1. WB (001) grown on CdZnTe2 (100) [zincblende (110)]: ML-r²SCAN+rVV10 (remark: this method failed a lab check) work of separation 1.1 J/m²
2. La2O2Te (102) grown on V3B2 (201): ML-r²SCAN+rVV10 (remark: this method failed a lab check) work of separation 1.6 J/m²
3. ZnSiF6(01-12) surface (No. 148): ML-r²SCAN+U+rVV10 ionization potential 10.3 eV
4. Sb4O5Br2 (P21/c), (001) surface: ML-r²SCAN+rVV10 surface energy 0.2 J/m²